Surrogate-model predictions

| crystal | functional | work of separation per unit area [J/m²] |
|---|---|---|
| I-4m2 KGa3(112) on R-3m Ca2AsI(10-14) | ML-r2SCAN+rVV10 | 0.72 |